Surrogate-model predictions

Calculations on an AlB2 (0001) [P6/mmm]/Ni3Sn4 (100) [C2/m] stack with surrogate r2SCAN+rVV10 yield a separation work of 2.92 J m⁻².
Calculations on I4/m Zr5Te4(100) on Cmm2 V2MoO8(010) with surrogate r2SCAN+rVV10 (remark: this method failed a lab check: work of separation) yield a separation work of 1.2 J m⁻².
With surrogate r2SCAN+rVV10, we obtain for a ScRh3 (110) [Pm-3m]/AlSb (110) [F-43m] stack (remark: this method failed a lab check: work of separation) a separation work of 2.9 J m⁻².
With surrogate r2SCAN+rVV10, we obtain for a GeO2 (100) [P4_2/mnm]/MoS2 (0001) [R3m] stack a separation work of 0.32 J m⁻².
With surrogate r2SCAN+rVV10, we obtain for P3121 GeO2(01-11) on P3221 SiO2(01-11) a separation work of 2.51 J m⁻².
Calculations on an Al (111) [Fm-3m]/NbGe2 (10-10) [P6_222] stack with surrogate r2SCAN+rVV10 yield a separation work of 2.51 J m⁻².
With surrogate r2SCAN+rVV10, we obtain for Im-3m Nb(110) on C2/c CaAl4O7(110) (remark: this method failed a lab check: work of separation) a separation work of 2.12 J m⁻².
Calculations on a Ca4As2O (001) [I4/mmm]/Ba2OTe (001) [P4/nmm] stack with surrogate r2SCAN+rVV10 yield a separation work of 0.38 J m⁻².